Estimates, from a fitted model

# ML-estimated Debye temperature θ_D [K]; ML-estimated polycrystalline bulk modulus [gigapascals]; ML-estimated highest optical phonon frequency [cm-1]; ML-estimated total thermal conductivity [W/(cm K)]
Al₃P₂ = 490 77 453 0.117
P2Ti = 640 150 445 0.127
Mn₄Cu₃NaO₁₂ = 600 200 658 0.0496
Ca₂YPW₂O₁₂ = 390 120 1037 0.0229
Pd₃YP = 240 140 330 0.082
CoBi₂.₉₄O₀.₀₆ = 140 60 211 0.0292
H3AlCN = 410 16 2910 0.050
Au₃Eu₄ = 140 38 127 0.054
Ge0.2Zr0.8As1.4Se0.5 = 320 100 270 0.0373
Fe0.08Ni0.92 = 460 190 296 0.93
HfAuSn = 240 120 174 0.124
YGeTa = 280 110 221 0.101
Ho₂Tl₀.₉Sn₀.₁ (space group Cmcm) = 180 60 154 0.0337
Cu₃ZnN = 300 130 514 0.130
CuGe4 = 320 80 241 0.299
SnAgCo = 270 110 225 0.220
Sm₂BS = 320 90 521 0.137
Cd₂Ag₃SbO₆ = 250 110 660 0.0270
Ba5Bi5Ir4 = 150 51 181 0.0248
GeMn₃Pd (space group P2₁3) = 340 100 278 0.075
CdSnAsP = 250 60 328 0.0452
Sn₀.₉₈Ge₀.₀₂Te (space group Fm3̄m) = 200 38 42.3 0.0329
PbPt₂Sm = 190 110 168 0.173
BaSiGe = 280 39 399 0.089
ScAsRu = 380 160 292 0.125
Se₂As₃ = 190 23 288 0.0136
GdNi2P2 = 370 130 419 0.222
CsCClO = 130 12 1633 0.0089
CuFeYbGe₂ = 280 100 277 0.127
P₅Ir₃Y₂ = 330 170 430 0.061
NiRb₅KGe₂O₈ = 260 44 824 0.0096
CrGd₃B₇ = 570 160 841 0.087